Machine-learning estimates, not calculations

When the Pm-3m TiIr3(100)/I4/m XeIF7(001) interface is calculated with ML-estimated r²SCAN+rVV10 (remark: this method failed a lab check: work of separation), the W_sep is 0.7 J m⁻².

We ran ML-estimated r²SCAN+rVV10 on P63/mcm Y5Si3(10-10) on P63/mmc Cr2AlC(10-10) and found that its W_sep is 2.2 J m⁻².